bilayer of Nb2CuS4
functional: ML-r²SCAN+rVV10
remark: this method failed a lab check
work of adhesion (Wad): 0.40 J/m2